Estimates, from a fitted model

# ML-estimated elastic constant C44 [gigapascals]; ML-estimated characteristic Debye temperature [K]; ML-estimated volume per atom [Å^3]; ML-estimated Hill shear modulus [GPa]; ML-estimated compression modulus [GPa]
Cu₅Si₂ | 60 388 12.2 58 139
Pb₃MgV₂O₉ | 35.6 298 14.2 34.6 66
Mg₀.₃Fe₀.₇O | 71 561 9.9 68 154
CeFe₁₀Mo₂ | 77 361 13.3 71 160
Sr(BrO₃)₂ | 17.0 257 16.4 16.2 31.9
YbSi₂ | 61 355 18.3 50.0 84
K₅CdBrCl₆ | 7.4 197 30 9.3 18.2
Fm3̄m Ag₀.₉₄Sb₀.₀₆ | 35.1 208 17.5 27.4 95
Mg₀.₄₃Fe₀.₅₇O | 82 594 10.0 73 155
Hg₀.₉Sn₀.₁Br | 8.8 108 31 7.7 20.9
GeTi | 75 473 16.1 77 135
Im-3m Ta0.55W0.45 | 91 292 16.9 90 243
Mg0.03PFe0.97O3 | 46.4 492 11.5 44.1 92
Cu₃Sb | 30.8 262 14.8 34.6 101
Sr0.3645Mn2.0655Fe0.47Ca0.12Al1.98Si3O12 | 96 731 10.0 98 177
Fe₂WBr₁₀ | 7.5 130 29 7.9 13.2
Mg₀.₈₅Au₀.₁₅ | 23.9 304 21 24.0 49.1
Rh₀.₉₈Au₀.₀₂ | 175 475 13.8 142 264
Nb₀.₀₉Mo₀.₉₁ | 104 440 15.7 124 257
Ge₃Co | 66 388 15.7 65 118
Sr0.06Zr0.94 | 32.5 259 24 32.6 83
Fe₁.₆SiPd₀.₄ | 96 435 12.0 76 181
Ag₀.₉₉Au₀.₀₁ | 47.3 224 17.1 30.4 104
GdSi₂Ni₂C | 79 420 13.7 79 145
Gd₃Fe₅S₁₂ | 29.1 294 19.6 30.1 63
Nb3.16Si0.84 | 98 351 17.0 89 180
Na₀.₉₉K₀.₀₁ | 4.09 153 40 2.00 6.5
Fm3̄m Fe₀.₅₃Ni₀.₄₇ | 121 413 11.6 69 161
ZrAu | 79 267 19.6 61 141
ErPSe₄ | 16.2 193 26 16.5 34.7
TlCaF₃ | 22.4 263 17.3 24.6 49.3
Mn₃NbAl₁₅ | 78 530 15.0 73 118